Estimated by a model fitted to DFT

{"compound": "Fd-3m YPt2(110) on P6/mmm HfB2(10-11)", "method": "ML-estimated r2SCAN+rVV10", "work of separation [J/m²]": 3.5}
{"compound": "P63/mmc Mg(10-11) on P63/mmc Ru(0001)", "method": "ML-estimated r2SCAN+rVV10", "work of separation [J/m²]": 3}
{"compound": "P3121 IrGe4(0001) on Pbcm TlF(001)", "method": "ML-estimated r2SCAN+rVV10", "remark": "this method failed a lab check: work of separation", "work of separation [J/m²]": 0.7}
{"compound": "Pm-3m Ba3SnO(110) on P-3m1 SnS2(0001)", "method": "ML-estimated r2SCAN+rVV10", "remark": "this method failed a lab check: work of separation", "work of separation [J/m²]": 1}
{"compound": "P63/mmc Ti2AlN(10-10) on P63/mmc Ti(10-10)", "method": "ML-estimated r2SCAN+rVV10", "work of separation [J/m²]": 3.1}
{"compound": "tetragonal PdHg(110)/orthorhombic tungsten ditelluride (001) junction", "method": "ML-estimated r2SCAN+rVV10", "work of separation [J/m²]": 0.7}
{"compound": "hexagonal holmium(0001)/orthorhombic CsCuO(110) junction", "method": "ML-estimated r2SCAN+rVV10", "remark": "this method failed a lab check: work of separation", "work of separation [J/m²]": 0.9}
{"compound": "tetragonal Nb5Te4(110)/cubic HoHg(111) junction", "method": "ML-estimated r2SCAN+rVV10", "work of separation [J/m²]": 1.5}
{"compound": "hexagonal ThNi2(10-11)/hexagonal lead iodide (0001) [4H polytype] junction", "method": "ML-estimated r2SCAN+rVV10", "remark": "this method failed a lab check: work of separation", "work of separation [J/m²]": 0.8}
{"compound": "tetragonal iron platinum (100)/monoclinic Pd7Se2(10-1) junction", "method": "ML-estimated r2SCAN+rVV10", "work of separation [J/m²]": 3.4}
{"compound": "cubic platinum(100)/tetragonal nickel fluoride (110) junction", "method": "ML-estimated r2SCAN+rVV10", "remark": "this method failed a lab check: work of separation", "work of separation [J/m²]": 0.8}
{"compound": "tetragonal V3S(101)/hexagonal ZrNi3(10-11) junction", "method": "ML-estimated r2SCAN+rVV10", "work of separation [J/m²]": 4.2}
{"compound": "cubic sodium(100)/tetragonal tantalum borate (110) junction", "method": "ML-estimated r2SCAN+rVV10", "remark": "this method failed a lab check: work of separation", "work of separation [J/m²]": 0.8}
{"compound": "rhombohedral nickel(II) sulfide (02-21)/cubic nickel monoaluminide (110) junction", "method": "ML-estimated r2SCAN+rVV10", "work of separation [J/m²]": 2}
{"compound": "cubic iron(110)/orthorhombic Pt3Ge2(100) junction", "method": "ML-estimated r2SCAN+rVV10", "work of separation [J/m²]": 3.7}
{"compound": "tetragonal molybdenum disilicide (001)/rhombohedral RbYS2(11-20) junction", "method": "ML-estimated r2SCAN+rVV10", "remark": "this method failed a lab check: work of separation", "work of separation [J/m²]": 0.9}